Compound  Space group  Theory  Estimated band gap [eV]
Hf₃O₂S₃  I4/mmm  ML-HSE06 with spin-orbit coupling  0.00